Machine-learning estimates for possibly hypothetical materials (not calculations).

- U3Sb5Si (#12): ML-r2SCAN phonon-limited resistivity at 300 K 78 μΩ cm
- In3SnSe6 (#11): ML-PBEsol phonon-limited resistivity at 300 K 175 μΩ cm